Surrogate-model predictions:

When orthorhombic Mg2 Pd3 Si1 [Cmmm] is calculated with ML-DFT-r2SCAN, the plasma frequency is 6.10 eV.
We ran ML-DFT-r2SCAN on orthorhombic N2 Ta1 Zn1 [Pmma] and found that its plasma frequency is 4.51 eV.
We ran ML-DFT-r2SCAN on La2Zr4Al3C3 [C2/c] and found that its plasma frequency is 2.34 eV.
We ran ML-DFT-r2SCAN on Ca2Cu3Si5 [Ibam] and found that its plasma frequency is 3.94 eV.
When orthorhombic Fe1 La2 Pt3 [Fmmm] is calculated with ML-DFT-r2SCAN, the plasma frequency is 2.15 eV.
When hexagonal Al3 Au1 Rh1 Ru1 Zr3 [P-6] is calculated with ML-DFT-r2SCAN, the plasma frequency is 3.20 eV.
When RbCaPuCuSi3Pb3 [R3] is calculated with ML-DFT-r2SCAN, the plasma frequency is 1.59 eV.
We ran ML-DFT-r2SCAN on CaAu2ZnGa [I-4m2] and found that its plasma frequency is 6.24 eV.
We ran ML-DFT-r2SCAN on hexagonal Ba1 In4 Mg6 [P-6m2] and found that its plasma frequency is 3.70 eV.
When orthorhombic B4 Fe3 Mo1 [Pmmn] is calculated with ML-DFT-r2SCAN, the plasma frequency is 2.42 eV.
When ScMnCo2C [P4/mmm] is calculated with ML-DFT-r2SCAN, the plasma frequency is 2.79 eV.
When Mo12ZnAl3 [Pmmm] is calculated with ML-DFT-r2SCAN, the plasma frequency is 4.03 eV.
We ran ML-r2SCAN+rVV10 on tetragonal La2 Mn1 O1 Sr1 [P4/mmm] and found that its plasma frequency is 2.89 eV.
When Sc2NiAu3 [P4mm] is calculated with ML-DFT-r2SCAN, the plasma frequency is 4.22 eV.
We ran ML-DFT-r2SCAN on trigonal Al5 Sc6 Zr1 [P3m1] and found that its plasma frequency is 2.47 eV.
When trigonal Ni2 Pd1 Sr2 [P-3m1] is calculated with ML-r2SCAN, from the Fermi surface, the mean plasma energy ħω_p is 3.20 eV.
We ran ML-DFT-r2SCAN on orthorhombic Hf2 In11 Ir3 Rh6 Zr9 [Imm2] and found that its plasma frequency is 1.91 eV.
When hexagonal Ag1 Lu1 Zn1 [P-62m] is calculated with ML-DFT-r2SCAN, the plasma frequency is 4.56 eV.
When monoclinic B1 Mg2 Si1 [P21/m] is calculated with ML-DFT-r2SCAN, the plasma frequency is 4.76 eV.
We ran ML-DFT-r2SCAN on cubic As1 Ir2 Li1 [Fm-3m] and found that its plasma frequency is 3.41 eV.
We ran ML-DFT-r2SCAN on monoclinic Al1 Pt3 Y3 [C2/m] and found that its plasma frequency is 2.99 eV.
We ran ML-DFT-r2SCAN on monoclinic Al3 Co2 Pd1 Zr3 [C2] and found that its plasma frequency is 2.37 eV.
We ran ML-DFT-r2SCAN on Ti2Nb2B [P-4] and found that its plasma frequency is 2.16 eV.
When SiNi2Pd4O9 [P1] is calculated with ML-r2SCAN+U, the plasma frequency is 0.73 eV.